ML estimates for materials that may not exist (not first-principles results):

When the TaN(11−20) (ε-TaN structure)–Li(110) interface is calculated with ML-r²SCAN+rVV10 (remark: this method failed a lab check), the Young's contact angle is 0 °.

When RuAl(110) on B-ended AlB2(10−14) (aluminium diboride structure) is calculated with ML-r²SCAN+rVV10 (remark: this method failed a lab check), the Young's contact angle is 72 °.

We ran ML-r²SCAN+rVV10 on the N-terminated Ta2N(0001) (ε-Fe2N type)–Os(0001) interface (remark: this method failed a lab check) and found that its Young's contact angle is 101 °.

We ran ML-r²SCAN+rVV10 on Ag(111) on B-ended ZrB2(0001) (aluminium diboride structure) (remark: this method failed a lab check) and found that its Young's contact angle is 0 °.